# Estimates from a network trained on simulations for real and hypothetical materials (not simulated directly)

amorphous Nb49Ti45Si6 oxide by ML-r2SCAN with HSE06's shift (remark: a learned potential made the glass; this method failed a lab check) → estimated Tauc gap 4.11 eV
Hf₀.₈P₀.₂O₁.₂₈N₀.₅₅ glass by ML-r2SCAN with HSE06's shift (remark: a learned potential made the glass; this method failed a lab check) → estimated Tauc gap 3.92 eV
Se₇₀Ge₁₇Sb₁₃ glass by ML-r2SCAN with HSE06's shift (remark: a learned potential made the glass; this method failed a lab check) → estimated Tauc gap 1.63 eV
amorphous Y44Hf41Sr15 oxynitride with 22% N by ML-r2SCAN with HSE06's shift (remark: a learned potential made the glass; this method failed a lab check) → estimated Tauc gap 3.75 eV
Sc₀.₅₄Ba₀.₃₃Hf₀.₁₃O₀.₇₁N₀.₄₆ glass by ML-r2SCAN with HSE06's shift (remark: a learned potential made the glass; this method failed a lab check) → estimated Tauc gap 3.13 eV
Se₈₃Ga₈As₅Si₄ glass by ML-r2SCAN with HSE06's shift (remark: a learned potential made the glass; this method failed a lab check) → estimated Tauc gap 1.43 eV
TeO₂-PbO-ZrO₂ glass (molar ratio 63:29:8) by ML-r2SCAN with HSE06's shift (remark: a learned potential made the glass; this method failed a lab check) → estimated Tauc gap 3.56 eV
amorphous Pb54Hf25La15W6 oxide by ML-r2SCAN with HSE06's shift (remark: a learned potential made the glass; this method failed a lab check) → estimated Tauc gap 3.00 eV
Hf₀.₅₅Zr₀.₂₅Si₀.₂O₁.₈N₀.₁₄ glass by ML-r2SCAN with HSE06's shift (remark: a learned potential made the glass; this method failed a lab check) → estimated Tauc gap 4.59 eV
Si₃₉Te₃₆S₂₅ glass by ML-r2SCAN with HSE06's shift (remark: a learned potential made the glass; this method failed a lab check) → estimated Tauc gap 1.58 eV
ZnO-WO₃-SiO₂ glass (molar ratio 74:24:2) by ML-r2SCAN with HSE06's shift (remark: a learned potential made the glass; this method failed a lab check) → estimated Tauc gap 3.73 eV
amorphous Se50Al29Ge21 oxide by ML-r2SCAN with HSE06's shift (remark: a learned potential made the glass; this method failed a lab check) → estimated Tauc gap 4.76 eV